Estimates for ideal, clean interfaces

Q: What does ML-r2SCAN+rVV10 give for Pt(001) on NbC(001) (rock salt structure) (remark: this method has passed no lab check, and failed one on pairs that react)?
A: The work of separation is 3.46 J/m².